At the ML-DFT-r2SCAN level, the Ti$_7$ZrO$_{16}$(010) surface (space group P1) shows a specific surface energy of 1.13 J m⁻².
According to ML-DFT-r2SCAN, the AcAu$_4$Zn$_6$(11-20) surface (space group P-6m2) has a WF of 4.04 eV.
At the ML-r2SCAN with HSE06 band edges level, ZrGe$_2$ in contact with Ge(001) (remark: this method failed a lab check) shows a Schottky barrier Φ$_n$ of 0.53 eV.
According to ML-r2SCAN+rVV10, Y$_6$RuSe$_5$ (space group C2/m) has a predicted electronic band gap of 0.00 eV.
According to ML-DFT-r2SCAN, SrZn$_2$Sb$_2$ (space group P1) has an electron band mass of 0.262 m_0.
According to ML-DFT-r2SCAN, the (312) surface of YSc2MgC (space group P4/mmm) has a specific surface energy of 1.42 J m⁻².
At the ML-r2SCAN+rVV10 level, Si$_{0.8}$La$_{0.2}$O$_{0.486}$N$_{0.943}$ glass (remark: a learned potential made the glass) shows a ρ of 3.81 g/cm³.
At the ML-DFT-r2SCAN level, LiB2C2 (space group Pnnm) shows a heat of formation of -0.13 eV per atom.
At the ML-r2SCAN+rVV10 level, In(101) on a Nb$_2$C(0001) substrate (remark: this method failed a lab check) shows a work of separation of 3.12 J m⁻².
According to ML-DFT-r2SCAN, the rubidium silicofluoride(111) surface (space group Fm-3m) has an ionisation energy of 8.09 eV.
According to ML-r2SCAN+rVV10, bilayer NbSe4I (remark: this method failed a lab check) has a work of separation of 0.269 J m⁻².
According to ML-DFT-r2SCAN, La2Pd4Al3Ge (space group P-4m2) has a compression modulus of 106 GPa.
According to ML-DFT-r2SCAN, the Ru_Si–Si_Ru double antisite in RuSi$_2$ (space group P4/mmm) (charge: 0) has a swap energy ΔE$_{swap}$ for two nearby atoms of 3.26 eV.
According to ML-r2SCAN+rVV10, a film of Bi$_2$OS$_2$(001) (P4/nmm) on MoO$_3$(100) (Pnma) (remark: this method failed a lab check) has a work of separation of 0.30 J m⁻².
According to ML-HSE06 + spin-orbit coupling, the interface of Ge$_{0.875}$Si$_{0.125}$ with Ge$_{0.71875}$Si$_{0.28125}$, strained to Si$_{0.5}$Ge$_{0.5}$ (001) (remark: this method failed a lab check) has a valence band lineup (Si$_{0.125}$Ge$_{0.875}$ measured from Si$_{0.28125}$Ge$_{0.71875}$) of 0.17 eV.
According to ML-DFT-r2SCAN, CaRb$_2$V$_4$O$_{12}$ (space group P4/nbm) (300 K) has a lattice thermal conductivity κ$_{pure}$ of isotopically pure material of 1.19 W/(m K).